# Approximate values from a learned model for real and hypothetical materials

Task: estimate the ML-r2SCAN result for Nb₁₄RhPd in Cmmm.
Answer: solar absorptance at zero transmittance 30.0 %

Q: What does ML-r2SCAN give for LaRu₄Ge₃ in I4/mmm?
A: The solar absorptance at zero transmittance is 48.8 %.

Q: What does ML-r2SCAN give for Sc₃ZrCu₂ in P4/mmm?
A: The solar absorptance at zero transmittance is 39.9 %.

Task: estimate the ML-r2SCAN result for Mg₁₄AlSi in Amm2.
Answer: solar absorptance at zero transmittance 13.0 %

Q: What does ML-r2SCAN give for Sc3Si2S in Immm?
A: The solar absorptance at zero transmittance is 51.2 %.

Q: What does ML-r2SCAN give for SrNi₉Ga₂ in P4/mmm?
A: The solar absorptance at zero transmittance is 34.8 %.

Task: estimate the ML-r2SCAN result for BaPt5Ge2 in Immm.
Answer: solar absorptance at zero transmittance 42.7 %

Q: What does ML-r2SCAN give for Ca₅MgPt₂ in I4/mcm?
A: The solar absorptance at zero transmittance is 34.8 %.

Q: What does ML-r2SCAN give for SrY₂Cu₃RhAu₅ in Cmmm?
A: The solar absorptance at zero transmittance is 38.0 %.

Q: What does ML-r2SCAN give for Ag6PdRu24Pt2 in C2/m?
A: The solar absorptance at zero transmittance is 24.6 %.

Task: estimate the ML-r²SCAN+rVV10 result for Ba₆CuN₂ in C2/m.
Answer: solar absorptance at zero transmittance 64.3 %

Q: What does ML-r2SCAN give for Sn₃Au₁₂Cu in C2/c?
A: The solar absorptance at zero transmittance is 25.2 %.

Task: estimate the ML-r2SCAN result for SrPt6Au6 in Immm.
Answer: solar absorptance at zero transmittance 35.8 %

Q: What does ML-r2SCAN give for TaMo₂B₂ in P3?
A: The solar absorptance at zero transmittance is 40.2 %.

Task: estimate the ML-r2SCAN result for YSc₃In₄Cu₂₄ in C2/m.
Answer: solar absorptance at zero transmittance 30.2 %

Q: What does ML-r2SCAN give for Co₄Ni₅Sn₄Au in P4/m?
A: The solar absorptance at zero transmittance is 41.9 %.

Q: What does ML-r2SCAN give for Ti₁₂In₃Ga₃Te₂N₄ in Immm?
A: The solar absorptance at zero transmittance is 45.0 %.

Task: estimate the ML-r2SCAN result for Nb₃CoAl₃Si₂ in P6̄2m.
Answer: solar absorptance at zero transmittance 44.4 %

Task: estimate the ML-r2SCAN result for La₄YSi₃SnPd₁₀ in C2/m.
Answer: solar absorptance at zero transmittance 44.8 %

Task: estimate the ML-r2SCAN result for In₃RhPd in Cmcm.
Answer: solar absorptance at zero transmittance 38.4 %

Q: What does ML-r²SCAN+rVV10 give for Y₈Sn₃SbTe₄ in R3̄m?
A: The solar absorptance at zero transmittance is 61.0 %.

Q: What does ML-r²SCAN+rVV10 give for Cu2BiCTe4 in I-42m?
A: The solar absorptance at zero transmittance is 57.2 %.

Q: What does ML-r2SCAN give for YNiAu in I4mm?
A: The solar absorptance at zero transmittance is 43.8 %.

Q: What does ML-r2SCAN give for Ba₃Pd₂Sn₇ in P4̄2₁m?
A: The solar absorptance at zero transmittance is 41.1 %.

Q: What does ML-r2SCAN give for Sr₄Ni₃Zn in Pmm2?
A: The solar absorptance at zero transmittance is 45.2 %.

Task: estimate the ML-r²SCAN+rVV10 result for Eu₂GeBi₂ in P6₃/mmc.
Answer: solar absorptance at zero transmittance 48.7 %

Q: What does ML-r2SCAN give for BaCaMg₂Ge₂ in P4mm?
A: The solar absorptance at zero transmittance is 55.0 %.

Task: estimate the ML-r2SCAN result for Cu₆SiAgPt₂Au₂S₁₂ in I4̄2m.
Answer: solar absorptance at zero transmittance 63.6 %

Q: What does ML-r2SCAN give for Ba₂Sr₂Cu₃ in R3̄m?
A: The solar absorptance at zero transmittance is 43.9 %.

Task: estimate the ML-r2SCAN result for Y₂Al₂CuRu₂ in Cmcm.
Answer: solar absorptance at zero transmittance 40.6 %

Q: What does ML-r²SCAN+rVV10 give for Ba3Y3FeTe3P2 in P1?
A: The solar absorptance at zero transmittance is 70.1 %.

Q: What does ML-r2SCAN give for Zr₃Ru₂Ag in Cmce?
A: The solar absorptance at zero transmittance is 42.6 %.